Estimates for ideal, clean interfaces

Ni3Se2(10-11) on a Ti(0001) substrate / estimated r2SCAN+rVV10 / work of separation 3.45 J m⁻²
Fm-3m VN(100) on P213 CoSi(100) / estimated r2SCAN+rVV10 / work of separation 1.86 J m⁻²
Pnnm FeSe2(010) on P-31m CaSb2O6(11-20) / estimated r2SCAN+rVV10 / work of separation 1.39 J m⁻²
AuSn(0001) on a BAs(111)A substrate / estimated r2SCAN+rVV10 (remark: this method failed a lab check: work of separation) / work of separation 1.91 J m⁻²
I-4 Zr3Te(110) on Fd-3m Fe3O4(110) / estimated r2SCAN+rVV10 / work of separation 4.13 J m⁻²
CaS(100) on a Pb2ZrTiO6(100) [perovskite (110)] substrate / estimated r2SCAN+rVV10 / work of separation 0.94 J m⁻²
Sn(110) on an InAs(110) substrate / estimated r2SCAN+rVV10 (remark: this method failed a lab check: work of separation) / work of separation 0.92 J m⁻²
Ni(001) on WO2(111) / estimated r2SCAN+rVV10 (remark: this method has passed no lab check, and failed one on pairs that react) / work of separation 2.42 J m⁻²
V(110) on PbWO4(101) (scheelite structure) / estimated r2SCAN+rVV10 (remark: this method failed a lab check: a work of adhesion's change between two substrates) / work of separation 2.14 J m⁻²
rhombohedral Al2O3(01-12) on a SrWO4(101) substrate / estimated r2SCAN+rVV10 / work of separation 0.8 J m⁻²
IrF3(10-14) on a KNbO3(010) substrate / estimated r2SCAN+rVV10 / work of separation 2.3 J m⁻²
Pm-3m MgAu(100) on Pnma Ca2Ge(001) / estimated r2SCAN+rVV10 (remark: this method failed a lab check: work of separation) / work of separation 1.74 J m⁻²